Machine-learned estimates follow: all values approximate what the named method would give, and none is a calculation or measurement. Some random noise has been added.

This section concerns the NbIr (relaxed from COD 2310164)/Si(110) heterointerface hosting an interstitial Ni atom (remark: an idealized interface), whose dopant segregation energy (positive if the dopant prefers the semiconductor interior to every interface site) in ML-r²SCAN is -1.3 eV.
Based on ML-HSE06, the incremental interstitial binding energy for a single W interstitial added to a complex of one vacancy and two N on adjoining lattice sites in Si (remark: all defects neutral) is estimated at about 2.2 eV.
For the relaxed separation work (lower of the values for leaving the impurity on the film or on the substrate) of the Ir(111)/LaPO₄(001) stack with O at 0.57 monolayer coverage between the layers (remark: this method failed a lab check: a work of adhesion's change between two substrates), ML-r2SCAN+rVV10 yields 0.7 J/m².
Question: For a carbon–tungsten defect pair (C_Ge–W_Ge) in germanium, what is the binding energy Eb (neutral defects, > 0 is attractive) in ML-HSE06? Answer: 1.0 eV.
For the (Zn_Si + Sn_Si) complex in zinc-blende Si0.5Ge0.5 (ordered alloy phase), ML-HSE06 gives the binding energy of the complex (positive if bound) for neutral defects as 0.2 eV.
Based on ML-HSE06, the binding energy (positive if they attract) (between neutral defects) for the Ga-Cu pair (Ga$_{\mathrm{Si}}$–Cu$_{\mathrm{Ge}}$) in zinc-blende SiGe (F$\bar{4}$3m, an ordered alloy) is estimated at about 0.52 eV.
The relaxed adhesion energy (work per area to split the interface, minimized over which surface keeps the impurity) that ML-r2SCAN+rVV10 assigns to the Au(111)/BaO-terminated BaZrO₃(001) junction incorporating an amount of F equivalent to 1/3 ML (remark: this method failed a lab check: a work of adhesion's change between two substrates) is 0.4 J/m².
The value we adopt for the ML-HSE06 binding energy (positive if they attract) (between neutral defects) of Ni on Mo's site next to O on S's site in 2H-MoS2 (P63/mmc) is 0.2 eV.
At the ML-HSE06 level, the binding energy Eb (positive if bound) for neutral defects for the (Co_i + Zr_i) complex in diamond-cubic Ge (Fd-3m) is about 1.6 eV.
Here the segregation energy per atom (most stable interface position minus a position inside the semiconductor) for an extra Ti atom between lattice sites at the junction of K and Si(111) (remark: an idealized interface) is given by ML-r²SCAN as -0.9 eV.
The entry for Ni at an interstitial site complexed with Ti at an interstitial site (Ni_i–Ti_i) in zinc blende GaP (F-43m) records the ML-HSE06 complex binding energy for neutral pair from neutral constituents (isolated defects minus complex) as 1.1 eV.
Result for the interface between Au(001) and TiSi(110) containing 13.5 Cl atoms per square nanometre (remark: this method has passed no lab check, and failed one on pairs that react), ML-r2SCAN+rVV10 level, relaxed adhesion energy (work per area to split the interface, minimized over which surface keeps the impurity): 1.0 J/m².
For a system consisting of the aluminum-oxygen pair (Alᵢ–Oᵢ) in zinc blende SiGe (ordered alloy structure), the ML-HSE06 complex binding energy for neutral defects (energy released on pairing) is 1.5 eV.
